Estimates, from a fitted model

For each compound: ML-estimated static dielectric constant; ML-estimated formation enthalpy [eV/at.]
FeTe3: 27 -0.15
Ba10HfB6O21: 12 -3.2
Zn₄Bi₆O₁₃: 27 -1.4
Cd₂In₂O₅: 12 -1.6
YbScSi₂O₇: 10 -3.5
Na₂PdSe₂: 13 -0.9
Ba₂BiAsO₆: 17 -2.3
CsO3: 6.1 -0.68